Within ML-r2SCAN with HSE06 band edges, a vacant I site (VI) in ordered Hf₀.₅Zr₀.₅NI [No. 25] (at the allowed chemical potentials that minimize its formation energy) (remark: further charges may be stable) is found to have a formation energy with the Fermi level at midgap of 0.89 eV.
Ti₃BaN [No. 221] was studied in ML-r2SCAN, where its ΔEf equals -0.51 eV atom⁻¹.
Mn₂InN [No. 194] was studied in ML-r2SCAN, where its resistivity ρ at 300 K equals 55 μΩ cm.
Within ML-r2SCAN, a largely disordered ZrSc gate on ZrO₂, with 7 interfacial O atoms per nm² (remark: a learned potential made the glass) is found to have a work of separation W_sep without relaxation of 3.90 J/m².
ScCd₃P₃ [No. 2] was studied in ML-r2SCAN, where its modulus of rigidity equals 26.8 GPa.
Ca₂VAlO₆ [No. 62] was studied in ML-HSE06, where its estimated bandgap energy equals 3.24 eV.
Within ML-r2SCAN with HSE06 band edges, Lu3Si5 on Ga2AsP(001) (remark: this method failed a lab check) is found to have an electron Schottky barrier of 0.76 eV.
Within ML-r2SCAN+rVV10, I4/mcm CuAl₂(101) deposited on Fm3̄m MgS(100) (remark: this method failed a lab check) is found to have a work of interfacial separation of 0.55 J/m².